According to ML-DFT-r2SCAN, hexagonal InPd5 in P-62m, No. 189 has an incompressibility of 167 GPa.

According to ML-DFT-r2SCAN, hexagonal BaErAl3SiO3N4 in P63mc, No. 186 has an incompressibility of 167 GPa.

At the ML-DFT-r2SCAN level, LiRh4B4 in P42/nmc shows an incompressibility of 234 GPa.

According to ML-r2SCAN+rVV10, monoclinic C8H7N3O3 in Cc, No. 9 has an incompressibility of 15.5 GPa.

At the ML-DFT-r2SCAN level, monoclinic Mg3IrZn2 in P2/m, No. 10 shows an incompressibility of 78 GPa.

According to ML-r2SCAN+rVV10, tetragonal Ba6Si5C in P-4m2, No. 115 has an incompressibility of 34.0 GPa.

At the ML-DFT-r2SCAN level, Re8Al9Ge7 in P4mm shows an incompressibility of 207 GPa.

According to ML-DFT-r2SCAN, orthorhombic ZrTiAl4Pd2Pt2 in Cmcm, No. 63 has an incompressibility of 166 GPa.